Estimates, from a fitted model

For each compound: ML-estimated volume per atom [Å³]; ML-estimated bulk modulus [GPa]; ML-estimated Debye temperature [kelvins]; ML-estimated shear modulus [GPa]; ML-estimated thermal conductivity [W/(m K)]
P2_12_12_1 BaV2Co2Cl2O8 = 15.1 49.6 330 28 2.07
LaPdGe3 = 20 95 280 41 23.9
Ag2MnO6Te = 12.4 99 280 31 1.52
CsTeCu = 34 26.3 170 16 1.53
Sc1.08Ta0.92N1.96O0.04 = 10.6 283 580 190 34.1
Ag2S2PdO7 = 14.2 37.1 200 11 1.33
Fe2BAs3O12 = 12.2 67 430 39 4.63
I4/mcm Ag9TbS6 = 20 64 170 17 0.328
Ba2CoSe2N2O6 = 16.1 52 270 23 1.41
Fd-3m Tb2Zr2O7 = 13.2 169 520 90 1.94
K2BiH4ClO4 = 15.1 22.9 230 11 0.85
Sc2P = 19.3 93 490 57 11.6
MoH2C2BrO3 = 13.9 18.8 240 12 3.98
Au0.0564Cu1.8236Mn0.74Fe0.38BO5 = 10.4 124 430 44 3.21
Nd2Pd2Sn = 23 81 210 29 13.0
SrCaLaRuO6 = 13.6 126 410 59 2.00
Sr3BHO4 = 14.1 68 360 35 2.24
FeGe8NO8 = 15.7 66 360 33 2.37
Ce2Sn2Cl = 29 56 210 29 2.08
Lu2Nb2HgO9 = 12.5 151 350 58 1.19
H4C10Se2O5 = 12.2 11.6 240 6.5 2.53
Au4O19Sb6 = 12.3 170 380 69 9.7
RbTe13 = 36 19.6 140 11 0.91
Ag2SrGeTe4 = 30 32.1 150 13 0.52